Learned estimates of DFT results for real and hypothetical materials

NbSr [#51], Sr–Nb antisite pair, charge: 0 by ML-r²SCAN -> energy to exchange two nearby atoms 2.04 eV
BiSn$_2$Y$_5$ [#140], Bi–Sn antisite pair, charge: 0 by ML-r²SCAN -> energy to exchange two nearby atoms 0.39 eV
Ca$_5$O$_{14}$Sc$_6$ [#36], Sc–Ca antisite pair, charge: 0 by ML-r²SCAN -> energy to exchange two nearby atoms 0.76 eV
Ni2Au [Fd-3m], Au and Ni on each other's sites, charge: 0 by ML-r²SCAN -> energy to exchange two nearby atoms 0.54 eV
Ba4Bi2RuNbO12 [C2/m], Ru and Nb on each other's sites, charge: 0 by ML-r²SCAN -> energy to exchange two nearby atoms -0.20 eV
Ba$_5$MoN$_4$ [#148], Mo–Ba antisite pair, charge: 0 by ML-r²SCAN -> energy to exchange two nearby atoms 4.64 eV
Al$_9$Sc$_2$Y [#65], Al–Y antisite pair, charge: 0 by ML-r²SCAN -> energy to exchange two nearby atoms 1.97 eV
C$_5$Hf$_4$P$_3$Sc$_6$Zr [#14], Sc–P antisite pair, charge: 0 by ML-r²SCAN -> energy to exchange two nearby atoms 5.26 eV